Properties predicted by machine learning for real and hypothetical materials:

ML-r²SCAN with HSE06 band edges run on film of BePd on Ge(111) (remark: this method failed a lab check) finished: electron injection barrier = 0.64 eV